Calculated results with some random noise added

Compound; Case; Theory; Remark; Transition level above valence band (-2/-4) [eV]
m-HfO2; Sr-on-Hf substitution neighboring a Sn-on-Hf substitution; approximate DFT-HSE06; some electrons of Sn_Hf–Sr_Hf(-4) may be the host's own; 5